Approximate values from a learned model.

* CdCoO2 in P4/mmm, (102) surface: ML-r2SCAN+U+rVV10 ionisation energy 4.7 eV
* FeNa6S4 in P63mc, Na vacancy (VNa): ML-r2SCAN with HSE06 band edges (remark: further charges may be stable) trap level Et − Ev (0/-1) 1.0 eV
* Pm-3n Nb3Pt(100) on Cmcm NbB(001): ML-r2SCAN+rVV10 (remark: this method failed a lab check) ideal work of separation 4.9 J/m2
* crystalline Ti3Zn on an a-SiO2 substrate: ML-r2SCAN (remark: a learned potential made the glass; this method failed a lab check) Φm,eff 3.8 eV
* amorphous Si51Ti20Zr21P8 oxide: ML-r2SCAN with HSE06's shift (remark: a learned potential made the glass; this method failed a lab check) estimated Tauc gap energy ET 4.7 eV
* amorphous As28Sb23S32Se17: ML-r2SCAN (remark: a learned potential made the glass) static dielectric constant 17
* (101)-oriented CrZrSi2 surface in Immm: ML-r2SCAN vacuum work function 3.7 eV
* UMg4ON4 in R3: ML-r2SCAN high-frequency dielectric constant ε∞ (r2SCAN) 6.0
* In0.5625Al0.0625Ga0.375P–InGaP (In content 56.25%) heterointerface on a (110) GaAs substrate: ML-HSE06 + SOC (remark: this method failed a lab check) electron barrier from In0.5625Al0.0625Ga0.375P into In0.5625Ga0.4375P 0.0 eV
* boron potassium silicon titanium oxide glass (K/(B+K+Si+Ti) = 0.34, Si/(B+K+Si+Ti) = 0.15, Ti/(B+K+Si+Ti) = 0.13): ML-r2SCAN+rVV10 (remark: a learned potential made the glass) per-atom formation energy -2.7 eV atom⁻¹
* non-crystalline Zr-B-Nb (25 at.% B and 15 at.% Nb, balance Zr): ML-r2SCAN (remark: a learned potential made the glass) material density 6.5 g/cm3
* VGaSi2O6 in C2/c, interstitial Ga (Ga_i) diffusion, ion charge: 1, path: the easiest: ML-r2SCAN+U on a learned potential's paths Em 0.8 eV
* SiGe (Ge content 3.125%)–SiGe (Ge content 21.875%) heterointerface on a (001) Si0.25Ge0.75 substrate: ML-HSE06 + SOC (remark: this method failed a lab check) hole barrier from Si0.96875Ge0.03125 into Si0.78125Ge0.21875 -0.1 eV
* Cd2Ga2Te5 in C2, (21-1) surface: an ML model of the study of adsorption in HSE06+D4 (starting from r2SCAN's structures) HSE06+D4 adsorption energy of oxygen 1.6 eV
* single-layer MoSi2N4/CoSi2 (111): ML-r2SCAN+rVV10 with HSE06 band edges (remark: this method failed a lab check) n-type SBH 1.3 eV
* Al4RhCuCo2 in R-3m, rhodium–copper anti-site defect pair, charge: 0: ML-r2SCAN site-exchange energy for two neighboring atoms 0.1 eV
* Ag(111) on MgF2(100) (rutile structure): ML-r2SCAN+rVV10 with HSE06 band edges n-type SBH 2.4 eV
* HgSn2Ag4Mg4Te11 in P-1: ML-r2SCAN+rVV10 conduction-band effective mass 0.21 m_e
* (010)-oriented IrBa2F8 surface in C2/m, from the bulk band edges: ML-r2SCAN ionisation energy 6.1 eV
* trigonal ZrSe2 (0001) with an orthorhombic NiSb2 (010) overlayer: ML-r2SCAN+rVV10 with HSE06 band edges (remark: this method failed a lab check) n-type SBH 0.2 eV
* orthorhombic SrV2O6 (100)/cubic RbF (100), fit 2: ML-r2SCAN+rVV10 with HSE06 band edges hole barrier from SrV2O6 into RbF -1.9 eV
* Ga3AgLa in Cmcm, gallium–silver anti-site defect pair, charge: 0: ML-r2SCAN site-exchange energy for two neighboring atoms 0.1 eV
* Na2S in Fm-3m, F atom occupying a S lattice site (FS): ML-HSE06 (remark: further charges may be stable) trap level Et − Ev (+1/0) 3.0 eV
* a-Lu0.6Zr0.4O1.7/GaN: ML-r2SCAN with hybrid band edges (remark: a learned potential made the glass; this method failed a lab check) conduction band offset (Lu0.6Zr0.4O1.7 relative to GaN) 1.5 eV
* non-crystalline Fe-Ti-Co-Nb (15 at.% Ti, 14 at.% Co and 7 at.% Nb, balance Fe): ML-r2SCAN (remark: a learned potential made the glass) per-atom formation energy 0.1 eV atom⁻¹
* PbMn4Se8 in Pm: ML-r2SCAN ωp 1.8 eV
* zinc tungsten titanium oxide glass (W/(Zn+W+Ti) = 0.15, Ti/(Zn+W+Ti) = 0.11): ML-r2SCAN+rVV10 (remark: a learned potential made the glass) E-modulus 79 GPa
* Ni3N2 in Immm: ML-HSE06 estimated band gap 0.0 eV
* In4CsAs3Se2 in P-4m2: ML-HSE06 estimated band gap 0.9 eV
* CaZn12Fe2Pt2 in C2/m: ML-r2SCAN, quasi-harmonic to first order average linear CTE at room temperature (r2SCAN) 16 ppm/K
* W (110) (Im-3m) covered by monoclinic Pt6Si5 (001), fit 3: ML-r2SCAN+rVV10 (remark: this method failed a lab check) ideal work of separation 4.6 J/m2
* AuTaO4 in P21/m, Au and Ta on each other's sites, charge: 0: ML-r2SCAN site-exchange energy for two neighboring atoms 2.8 eV